{"formula": "β-(AlxGa1−x)2O3 (x = 0.625)/β-Lu2O3 heterojunction, pseudomorphic on β-Al1.5In0.5O3(−201)", "xc": "an ML model of a dielectric-dependent hybrid+SOC", "remark": "this method failed a lab check", "electron barrier from the first layer into the second [eV]": 0.74}
{"formula": "triclinic ordered NaGaSi0.5Ge0.5O4", "sg": "No. 1", "xc": "ML-HSE06", "estimated band gap [eV]": 5.33}
{"formula": "trigonal ordered Ba3Sr0.5Ca0.5Os2O9", "sg": "No. 164", "xc": "ML-r2SCAN", "hole mass [m_e]": 4.0}
{"formula": "hexagonal RbSiAsTe", "sg": "No. 186", "case": "As interstitial", "xc": "ML-r2SCAN+rVV10 with HSE06 band edges", "remark": "further charges may be stable", "transition level above valence band (0/-1) [eV]": 0.76}
{"formula": "La2Ni2Al", "sg": "C2/c", "xc": "ML-r2SCAN", "formation energy [eV/atom]": -0.42}
{"formula": "monoclinic zirconium pyrophosphate", "sg": "No. 14", "case": "neutral O monovacancy, O-rich", "xc": "ML-r2SCAN", "formation energy [eV]": 4.65}
{"formula": "ZnIn2O4", "sg": "P1", "xc": "ML-r2SCAN", "electronic permittivity by r2SCAN": 4.44}
{"formula": "tetragonal TbMoS4", "sg": "No. 98", "xc": "ML-r2SCAN+U and HSE06", "static dielectric constant": 13.7}
{"formula": "orthorhombic Au5Ga2", "sg": "No. 72", "case": "(010) surface", "xc": "ML-r2SCAN", "work function [eV]": 4.75}
{"formula": "cubic CaF2 (110) grown on cubic LaZn (111)", "xc": "ML-r2SCAN+rVV10", "remark": "this method failed a lab check", "work of separation [J/m²]": 1.05}
{"formula": "monoclinic ordered Ba2Sr2Mg0.5Zn0.5Te5", "sg": "No. 3", "xc": "ML-r2SCAN", "electron effective mass [m_e]": 0.44}
{"formula": "IrTe2 on AlGaAs2(001)", "xc": "ML-r2SCAN", "interface energy [J/m²]": 0.70}
{"formula": "Ga2O", "sg": "P-3m1", "case": "O migration by the interstitial mechanism, path: the easiest", "xc": "ML-r2SCAN on a learned potential's paths", "migration barrier [eV]": 0.76}
{"formula": "non-crystalline SiO2-Al2O3-K2O (20.9 mol% Al2O3 and 9.8 mol% K2O, balance SiO2)", "xc": "ML-r2SCAN+rVV10", "remark": "a learned potential made the glass", "Young's modulus [GPa]": 61}
{"formula": "La3Ni2Nb2Si4", "sg": "P3", "xc": "ML-r2SCAN", "plasma frequency [eV]": 1.71}
{"formula": "CdZnSe2", "sg": "P63mc", "xc": "ML-GW (G0W0@r2SCAN)", "estimated band gap [eV]": 2.12}
{"formula": "trigonal Ba2Ge4Ru3Rh3", "sg": "No. 156", "xc": "ML-r2SCAN", "plasma frequency [eV]": 3.24}
{"formula": "tetragonal Y2ZnGe2", "sg": "No. 127", "xc": "ML-HSE06", "estimated band gap [eV]": 0.00}
{"formula": "tetragonal ordered BeSe0.5S0.5", "sg": "No. 115", "case": "N dopant on a S site, in the growth that favours it most", "xc": "ML-r2SCAN+rVV10 with HSE06 band edges", "remark": "further charges may be stable", "formation energy with Fermi level in mid gap [eV]": 1.19}
{"formula": "amorphous Sn0.6Zr0.4O2 on 4H-SiC", "xc": "ML-r2SCAN with hybrid band edges", "remark": "a learned potential made the glass; this method failed a lab check", "electron barrier [eV]": -1.09}
{"formula": "monoclinic C10H14", "sg": "No. 14", "xc": "ML-r2SCAN+rVV10", "hole mass [m_e]": 4.2}
{"formula": "C15H13NO7Te", "sg": "Imma", "xc": "ML-r2SCAN+rVV10", "hole mass [m_e]": 5.0}
{"formula": "MgNiGe", "sg": "Pnma", "case": "(001) surface", "xc": "ML-r2SCAN", "adsorption energy of CH3 by r2SCAN [eV]": 0.38}
{"formula": "monoclinic ordered CsI0.5Cl2.5", "sg": "No. 11", "case": "(10-1) surface", "xc": "ML-r2SCAN+rVV10", "surface energy [J/m2]": 0.19}